{"compound": "film of Cu(111) on YF3(001) (β-YF3 type)", "method": "ML-r²SCAN+rVV10", "remark": "this method failed a lab check", "work of separation [J/m²]": 0.59}
{"compound": "glassy germanium-antimony-selenium (23 at.% Ge, 45 at.% Sb and 32 at.% Se)", "method": "ML-r²SCAN with HSE06's shift", "remark": "a learned potential made the glass; this method failed a lab check", "predicted Tauc gap [eV]": 0.38}
{"compound": "BeGeN2", "space_group": "R3m", "system": "at 300 K", "method": "ML-DFT (r2SCAN)", "isotopically pure lattice thermal conductivity [W/(m K)]": 110}
{"compound": "Ni2CdSiTe4", "space_group": "P-1", "method": "ML-r²SCAN and r²SCAN+rVV10", "static permittivity": 17.2}